| Compound | Theory | Remark | Valence band discontinuity ΔEv (positive if higher in β-AlGaO3) [eV] |
|---|---|---|---|
| β-AlGaO3/β-(AlxGa1−x)2O3 (x = 0.375) heterojunction (substrate: β-Al0.5In0.25Ga1.25O3(−201)) | an ML model of a dielectric-dependent hybrid + SOC | this method failed a lab check | -0.07 |